| Compound | Theory | Remark | Schottky barrier height for electrons [eV] |
|---|---|---|---|
| monolayer MoSi₂N₄ on a RuAl(110) electrode | ML-r2SCAN+rVV10 with HSE06 band edges | this method failed a lab check | 0.6 |
| monolayer TiS₃ on a Pt₃Sn(111) electrode | ML-r2SCAN+rVV10 with HSE06 band edges | this method failed a lab check | 0.2 |
| monolayer Bi₂Se₃ on an Os(0001) electrode | ML-r2SCAN+rVV10 with HSE06 band edges | this method failed a lab check | -0.7 |
| monolayer SnS2 on Mo(110) | ML-r2SCAN+rVV10 with HSE06 band edges | this method failed a lab check | 1.0 |
| monolayer PdSe₂ on a NiSi₂(111) electrode | ML-r2SCAN+rVV10 with HSE06 band edges | this method failed a lab check | 1.0 |
| monolayer BiOBr on a RuAl(110) electrode | ML-r2SCAN+rVV10 with HSE06 band edges | this method failed a lab check | -0.4 |
| monolayer ZrSe₂ on an Ir(111) electrode | ML-r2SCAN+rVV10 with HSE06 band edges | this method failed a lab check | 0.5 |
| monolayer PdSe₂ on a PtTe₂ electrode | ML-r2SCAN+rVV10 with HSE06 band edges | this method failed a lab check | 0.8 |
| monolayer SnS on a ZrTe₂ electrode | ML-r2SCAN+rVV10 with HSE06 band edges | this method failed a lab check | 1.8 |
| monolayer BiOCl on a Tl(101̄0) electrode | ML-r2SCAN+rVV10 with HSE06 band edges | this method failed a lab check | -0.4 |
| monolayer WSSe (Se side down) on a VN(100) electrode | ML-r2SCAN+rVV10 with HSE06 band edges | this method failed a lab check | 0.6 |
| monolayer MoSi₂N₄ on a Ni(100) electrode | ML-r2SCAN+rVV10 with HSE06 band edges | this method failed a lab check | 0.0 |
| monolayer MoSSe (Se side down) on a ZrSiTe electrode | ML-r2SCAN+rVV10 with HSE06 band edges | this method failed a lab check | 1.3 |
| monolayer HfSe₂ on a NiSi₂(110) electrode | ML-r2SCAN+rVV10 with HSE06 band edges | this method failed a lab check | 0.3 |
| monolayer MoSe₂ on an Ag(110) electrode | ML-r2SCAN+rVV10 with HSE06 band edges | this method failed a lab check | 0.4 |
| monolayer antimonene on an Os(101̄0) electrode | ML-r2SCAN+rVV10 with HSE06 band edges | this method failed a lab check | 1.0 |
| monolayer SnSe on Au(100) | ML-r2SCAN+rVV10 with HSE06 band edges | this method failed a lab check | 0.9 |
| monolayer GeS on NiAl(110) | ML-r2SCAN+rVV10 with HSE06 band edges | this method failed a lab check | 1.1 |
| monolayer α-In₂Se₃ (octahedral In down) on a RuO₂(110) electrode | ML-r2SCAN+rVV10 with HSE06 band edges | this method failed a lab check | 0.1 |
| monolayer MoSe2 on Mg(10-10) | ML-r2SCAN+rVV10 with HSE06 band edges | this method failed a lab check | 0.5 |
| monolayer Bi2Se3 on Ca2N | ML-r2SCAN+rVV10 with HSE06 band edges | this method failed a lab check | -0.7 |
| monolayer antimonene on a Pb(110) electrode | ML-r2SCAN+rVV10 with HSE06 band edges | this method failed a lab check | 0.6 |
| monolayer MoSSe (Se side down) on an Au(100) electrode | ML-r2SCAN+rVV10 with HSE06 band edges | this method failed a lab check | 0.9 |
| monolayer BiOBr on Al(110) | ML-r2SCAN+rVV10 with HSE06 band edges | this method failed a lab check | -0.5 |